Surrogate-model predictions

ML-r2SCAN+rVV10 run on tetragonal Ta2Ni(110) on a monoclinic TiS3(001) substrate (remark: this method failed a lab check: work of separation) finished: work of separation = 3.66 J/m²
ML-r2SCAN+rVV10 run on F-43m CuCl(110) on Ia-3 Lu2O3(110) finished: work of separation = 1.11 J/m²
ML-r2SCAN+rVV10 run on orthorhombic Y3Ge5(010) on a tetragonal Co2B(110) substrate finished: work of separation = 3.69 J/m²
ML-r2SCAN+rVV10 run on tetragonal Pt3Ge(101) on a monoclinic NbTe2(10-1) substrate finished: work of separation = 1.2 J/m²
ML-r2SCAN+rVV10 run on Ni(111)/Ti-terminated Ti2AlN(0001) stack (remark: this method has passed no lab check, and failed one on pairs that react) finished: work of separation = 5.64 J/m²
ML-r2SCAN+rVV10 run on CrVO4-type InVO4(010) on a cubic CdF2(111) substrate finished: work of separation = 1.18 J/m²
ML-r2SCAN+rVV10 run on tetragonal MoSi2(110) on a cubic K2PdCl6(111) substrate (remark: this method failed a lab check: work of separation) finished: work of separation = 1.2 J/m²
ML-r2SCAN+rVV10 run on orthorhombic CuTe(001) on a tetragonal HfSiS(001) substrate finished: work of separation = 0.32 J/m²
ML-r2SCAN+rVV10 run on Fm-3m ThSe(100) on P63/mmc AuSn(10-11) finished: work of separation = 1.56 J/m²
ML-r2SCAN+rVV10 run on monoclinic Nb2Se(001) on a hexagonal VB2(10-12) substrate finished: work of separation = 2.33 J/m²
ML-r2SCAN+rVV10 run on cubic LaSn3(100) on an orthorhombic TiP2S6(110) substrate (remark: this method failed a lab check: work of separation) finished: work of separation = 1.22 J/m²
ML-r2SCAN+rVV10 run on H-phase Ti2AlN(0001) on a cubic ZnS(111)A substrate (remark: this method failed a lab check: work of separation) finished: work of separation = 2.49 J/m²
ML-r2SCAN+rVV10 run on orthorhombic Y3Ge4(001) on a tetragonal CdSiAs2(110) substrate (remark: this method failed a lab check: work of separation) finished: work of separation = 1.51 J/m²
ML-r2SCAN+rVV10 run on tetragonal MoSi2(110) on a cubic RuTe2(111) substrate (remark: this method failed a lab check: work of separation) finished: work of separation = 1.85 J/m²
ML-r2SCAN+rVV10 run on tetragonal CsAgO(100) on a zircon-type YVO4(110) substrate finished: work of separation = 0.66 J/m²
ML-r2SCAN+rVV10 run on rhombohedral Y2C(0001) on a hexagonal FeSn(0001) substrate finished: work of separation = 2.86 J/m²
ML-r2SCAN+rVV10 run on cubic RuAl(110) on a trigonal TiSe2(0001) substrate finished: work of separation = 1.58 J/m²
ML-r2SCAN+rVV10 run on P63/mcm Nb5N6(10-12) on I4/mcm Ta5Si3(110) finished: work of separation = 4.02 J/m²
ML-r2SCAN+rVV10 run on Ti(0001)/Sr-terminated SrMoO3(001) stack (remark: this method has passed no lab check, and failed one on pairs that react) finished: work of separation = 1.92 J/m²
ML-r2SCAN+rVV10 run on monoclinic HfZrO4(10-2) [ferroelectric hafnia (210)] on a rhombohedral Fe2O3(01-12) substrate finished: work of separation = 1.85 J/m²
ML-r2SCAN+rVV10 run on B2 NdZn(111) on an orthorhombic Zr3AlN(010) substrate finished: work of separation = 3.02 J/m²
ML-r2SCAN+rVV10 run on Fm-3m ScSe(100) on I4/mmm ZrH2(101) finished: work of separation = 1.03 J/m²
ML-r2SCAN+rVV10 run on FeSi-type PdGa(110) on an α-Al(111) substrate finished: work of separation = 2.76 J/m²
ML-r2SCAN+rVV10 run on cubic ZrRu(100) on a cubic antiperovskite Ca3PN(110) substrate (remark: this method failed a lab check: work of separation) finished: work of separation = 1.84 J/m²
ML-r2SCAN+rVV10 run on fcc Cu(100) on a perovskite Ti3AlN(100) substrate finished: work of separation = 3.06 J/m²
ML-r2SCAN+rVV10 run on calcium ferrite-type SrIn2O4(001) on a cubic AgCl(110) substrate finished: work of separation = 1.09 J/m²
ML-r2SCAN+rVV10 run on trigonal SrGeTeO6(0001) on an orthorhombic GdAlO3(110) substrate finished: work of separation = 1.91 J/m²
ML-r2SCAN+rVV10 run on Fm-3m Ag(111) on Fm-3m BaO(100) (remark: this method failed a lab check: work of separation) finished: work of separation = 0.63 J/m²
ML-r2SCAN+rVV10 run on tetragonal FePt(101) on a rhombohedral B13C2(01-15) substrate finished: work of separation = 3.53 J/m²
ML-r2SCAN+rVV10 run on Pm-3n Mo3Si(110) on P4/mmm MnAl(001) finished: work of separation = 4.89 J/m²
ML-r2SCAN+rVV10 run on tetragonal CoPt(001) on a tetragonal ZrH2(101) substrate finished: work of separation = 3.55 J/m²
ML-r2SCAN+rVV10 run on fcc Cu(110) on a rhombohedral BaSnF6(10-10) substrate (remark: this method failed a lab check: work of separation) finished: work of separation = 0.42 J/m²